Estimated by a model fitted to DFT

surrogate HSE06 run on quartz-type GeO2, nearest-neighbor pair of titanium in place of one germanium atom and aluminum substituting for germanium (remark: shallow levels aren't counted) finished: transition level above valence band (+1/0) = 0.64 eV
ML-predicted HSE06 run on zinc-blende AlAs, Mn_i interstitial beside interstitial Mn (remark: shallow levels aren't counted) finished: thermodynamic charge transition level (+1/0) from the valence band = 1.5 eV
estimated DFT-HSE06 run on beta-Si3N4, vanadium interstitial defect next to substitutional oxygen on the nitrogen site (remark: shallow levels aren't counted) finished: ε(+2/+3) − Ev = 1.36 eV
ML-estimated HSE06 run on ZrSiO4 (space group I41/amd), first-neighbour pair formed by Fe on the Si sublattice and the Sr-on-Zr substitution (remark: shallow levels aren't counted) finished: -1/-2 ionization level above the VBM = 1.79 eV
ML-HSE06 run on 2H-WS2, La_W substitutional defect and O on the S sublattice side by side (remark: shallow levels aren't counted) finished: ε(-1/-2) above the valence band maximum = 1.07 eV
ML-estimated HSE06 run on C (space group Fd-3m), H interstitial adjacent to the vanadium interstitial (remark: shallow levels aren't counted) finished: (+1/+2) double donor level above the valence band = 0.7 eV
estimated HSE06 run on polar orthorhombic HfO2, nearest-neighbour pair of Lu occupying one Hf site and a single F atom replacing O (remark: shallow levels aren't counted) finished: thermodynamic +1/0 level above the valence band = 0.4 eV
estimated HSE06 run on wurtzite AlN (space group P63mc), Te occupying one N site directly beside Hf substituting for Al (remark: shallow levels aren't counted) finished: transition level for 0/-1 relative to the VBM = 5.38 eV
ML-HSE06 run on monoclinic ZrO2, N interstitial and substitutional Cd on the Zr site on neighbouring sites (remark: shallow levels aren't counted) finished: transition level above valence band (+4/+3) = 0.05 eV
ML-HSE06 run on alpha-quartz SiO2 (space group P3221), H atom at an interstitial site beside a Nb atom occupying a Si site (remark: shallow levels aren't counted) finished: -1/-2 level relative to the VBM = 7.42 eV
surrogate HSE06 run on hafnon, HfSiO4, Mg_Hf-Mn_Hf complex (remark: shallow levels aren't counted) finished: location of ε(+1/0) above the valence band edge = 0.67 eV
ML-estimated HSE06 run on bixbyite Y2O3, As_O-Si_Y pair (remark: shallow levels aren't counted) finished: +1/0 thermodynamic level (from VBM) = 2.57 eV
ML-estimated HSE06 run on α-Al2O3, complex of a Fe_Al substitution and substitutional Li on the Al sublattice (remark: shallow levels aren't counted) finished: transition level for +3/+2 relative to the VBM = 0.08 eV
ML-estimated HSE06 run on fluorite CeO2, La at a Ce site paired with a N_O substitution (remark: shallow levels aren't counted) finished: transition level above valence band (+6/+4) = 0.68 eV
ML-predicted HSE06 run on rock-salt MgO, Na_Mg substitution paired with an extra, interstitial C atom (remark: shallow levels aren't counted) finished: transition level above valence band (0/-1) = 3.86 eV
surrogate HSE06 run on anatase TiO2, La substituting for Ti next to Sc in place of one Ti atom (remark: shallow levels aren't counted) finished: +2/+1 level, VBM-referenced = 0.71 eV
estimated HSE06 run on zinc-blende SiC, nearest-neighbor pair of Te in place of one Si atom and a F_Si substitution (remark: shallow levels aren't counted) finished: ε(+2/+1) referenced to the valence band edge = 1.14 eV
estimated HSE06 run on bixbyite In2O3 (space group Ia-3), C at a site normally held by In and La occupying one In site on neighbouring sites (remark: shallow levels aren't counted) finished: +2/+1 charge-state transition energy above the VBM = 0.54 eV
surrogate HSE06 run on zincite (ZnO), F_O-Mn_Zn pair (remark: shallow levels aren't counted) finished: energy of the +2/+1 transition above the valence band top = 0.29 eV
surrogate HSE06 run on rhombohedral perovskite LaAlO3, first-neighbour pair formed by Si substituting for La and Ca occupying one La site (remark: shallow levels aren't counted) finished: transition level above valence band (+1/0) = 0.36 eV
ML-predicted HSE06 run on diamond cubic Si, O on Si's site next to S on Si's site (remark: shallow levels aren't counted) finished: transition level above valence band (+2/+1) = 0.44 eV
estimated HSE06 run on fluorite CaF2, As on the Ca sublattice next to the Y-on-Ca substitution (remark: shallow levels aren't counted) finished: 0/-2 level relative to the VBM = 7.47 eV
surrogate HSE06 run on InGaZnO4 (space group P2/m), La_Zn substitution paired with Zn at an O site, an ordered alloy (remark: shallow levels aren't counted) finished: ε(0/-1) referenced to the valence band edge = 2.35 eV
ML-predicted HSE06 run on hexagonal La2O3, nearest-neighbor pair of a Te atom occupying an O site and Ga replacing a La atom (remark: shallow levels aren't counted) finished: transition level above valence band (+6/+4) = 0.83 eV